Estimates, from a fitted model

# ML-estimated Debye θ [K]; ML-estimated Vickers hardness [HV]; ML-estimated total thermal conductivity [W m⁻¹ K⁻¹]
Nb0.2734Ta0.0056Mo0.732Co1.989 (Fd-3m, #227) is 460 1013 16.5
Zr2Ni0.63Fe0.37 is 230 581 7.5
Ga2Hg5S8 is 180 143 0.82
BeCr2GeSb6 is 260 403 2.64
Sr8Ga27.6Si18.4 is 320 505 14.8
FePd6Au2 is 250 243 48.5
Cd(AsO2)2 is 250 273 1.79
BiAg2 is 160 116 21.9
Nd2Sr3Cu9As7 is 270 370 7.0
Hf3Pt4Bi4 is 210 453 2.96
NdHfPtRh4 is 280 530 15.5
YSb2HPdO7 is 370 772 2.57
ZrAs1.4Se0.435S0.065 is 350 494 3.43
Nb4Al8Pt2 is 410 1007 13.7
Pr0.98S0.162Sb0.648Te1.21 is 220 230 4.43
HoMgPd is 210 375 15.4
Mg2Na6P5 (I4/mmm, #139) is 350 257 1.96
SmV4Co is 300 527 6.1
Ni2C2 is 560 945 32.5
La2B7Pt6Rh7 is 310 853 19.7
Be13Nd is 900 1321 45.6
Yb0.799Eu0.141Fe4Sb12.07 is 280 415 1.50
Dy0.41Ho0.59FeO3 is 480 954 3.76
CsNi2Se3 is 160 156 1.39